Provenance: each value below was estimated by a machine-learned model emulating the named method, and none was calculated or measured. Some random noise has been added.

Checked the ML-HSE06 binding energy (positive if they attract) (between neutral defects) for a defect pair of a Sn dopant on a Si site and an Y dopant on a Si site in zinc-blende Si₀.₅Ge₀.₅ (ordered alloy structure) and got 0.07 eV.
The ML-HSE06 prediction for the binding energy (positive if they attract) (between neutral defects) of magnesium at the germanium position adjacent to tantalum at the germanium position (MgGe–TaGe) in zinc-blende SiGe (long-range-ordered alloy) is 1.38 eV.
Here the association energy for neutral defects (positive = bound) for scandium replacing silicon adjacent to hydrogen replacing germanium in zinc blende Si$_{0.5}$Ge$_{0.5}$ (F$\bar{4}$3m, cubic, an ordered alloy) is given by ML-HSE06 as 2.4 eV.
For the pairing energy (neutral pair from neutral constituents, positive means attraction) for a pair made of interstitial chromium and substitutional cadmium (Crᵢ–Cd_Si) in diamond cubic Si (Fd3̄m), the ML-HSE06 value is 2.15 eV.
ML-HSE06 puts the total association energy (energy released when the vacancy and all dopants come together, all species neutral) for the vacancy-centred ZnSn2V cluster in germanium (Ge) at 2.1 eV.
For a system consisting of N on the Ge site paired with Ru on the Ge site in zinc blende SiGe (atomically ordered alloy), the ML-HSE06 Eb (> 0 is attractive) for neutral defects is about 1.35 eV.
According to ML-HSE06, the trap binding energy (last interstitial only, all species neutral, positive if trapped) for an extra C atom between lattice sites bound to the dopant-decorated vacancy Mg3V in diamond cubic Si (Fd-3m) equals 2.5 eV.
For F at an interstitial site neighboring a Cd-on-Ge substitution (F_i–Cd_Ge) in zincblende Si0.5Ge0.5 (F-43m, an ordered alloy), the E_bind (neutral defects, positive = bound) at the ML-HSE06 level of theory is 1.3 eV.
For the pairing energy (neutral defects, energy released on pairing) for a pair made of substitutional Hf and substitutional Pt in diamond cubic silicon, the ML-HSE06 value is 1.2 eV.
Density functional theory with ML-HSE06 puts the binding energy (positive if they attract) (between neutral defects) for a complex of a substitutional La dopant and a substitutional Sn dopant in diamond-cubic Ge (Fd-3m) at 0.8 eV.
Method: ML-HSE06; property: total binding energy; structure: the vacancy-dopant cluster GaSb2V in Ge (remark: all defects neutral); value: about 3.68 eV.
Going by ML-HSE06, the trapping energy (energy released when the neutral cluster binds one more neutral interstitial) for a single Ni interstitial attached to a cluster of two Be substituted next to a vacancy in diamond-cubic Ge should be 2.15 eV.
The ML-HSE06 number for the pair binding energy (neutral pair from neutral constituents, positive means attraction) of the complex formed by Ag at the Ge position and Cd at the Ge position (AgGe–CdGe) in zinc-blende SiGe (No. 216, ordered alloy structure) is about 0.3 eV.
ML-HSE06 puts the association energy (positive if bound) for neutral pair from neutral constituents for a pair made of an O interstitial and Ba replacing Si in zinc-blende GeSi (alloy in an ordered configuration) at about 1.20 eV.
Method: ML-HSE06; property: pair binding energy (neutral pair from neutral constituents, energy cost of separating the pair); structure: Au replacing Ge adjacent to Mn replacing Si in zinc blende Si0.5Ge0.5 (alloy with ordered site occupancy); value: about 0.6 eV.
If you need the pair binding energy for neutral pair from neutral constituents (energy cost of separating the pair) for the (Oᵢ + Scᵢ) complex in Si-I, ML-HSE06 gives about 0.9 eV.
